Compound & Symmetry & Method & Bulk modulus B0 [GPa] \\
\hline
MgInPSe & No. 160 & ML-DFT-r2SCAN & 58 \\
erbium molybdenum carbide (Er2Mo2C3) & No. 12 & ML-DFT-r2SCAN & 172 \\